# Predictions of a model fitted to DFT for known or invented materials (not simulated directly)

Calculations on a fcc Rh(111) contact to fergusonite PrNbO$_4$(010) with ML-r2SCAN+rVV10 with HSE06 band edges (remark: this method failed a lab check; 4f levels left out) yield a barrier height Φ$_{Bn}$ of 1.3 eV.